# Approximate values from a learned model for real and hypothetical materials (not first-principles results)

When a (011)-oriented SbO5P surface (space group P212121, orthorhombic) (from the bulk band edges) is calculated with ML-DFT (r2SCAN), the ionization potential is 9.04 eV.
We ran ML-hybrid DFT (HSE06) on the (0001) surface of zinc tantalum oxide ZnTa2O6 (space group P-31m, trigonal) (from the bulk band edges) and found that its ionization potential is 8.06 eV.
When a (100)-oriented In2BeSeTe2 surface (space group I-4m2, tetragonal) (from the bulk band edges) is calculated with ML-DFT (r2SCAN), the ionization potential is 4.75 eV.
When the (100) surface of Rb2PdH4 (space group P42/mnm) (from the bulk band edges) is calculated with ML-DFT (r2SCAN), the ionization potential is 4.75 eV.
We ran ML-hybrid DFT (HSE06) on the (010) surface of barium strontium zirconium selenide BaSrZrSe4 (space group P21/m, monoclinic) (from the bulk band edges) and found that its ionization potential is 6.23 eV.
We ran ML-r2SCAN+U on the (112) surface of iron chromium oxide FeCrO4 (space group Cmcm, orthorhombic) (from the bulk band edges) and found that its ionization potential is 6.57 eV.
When the (110) surface of copper hafnium selenide Cu4HfSe4 (space group I-42m, tetragonal) (from the bulk band edges) is calculated with ML-DFT (r2SCAN), the ionization potential is 5.08 eV.
When the (210) surface of Ba2ZrPdO6 (space group Fm-3m) (from the bulk band edges) is calculated with ML-hybrid DFT (HSE06), the ionization potential is 6.01 eV.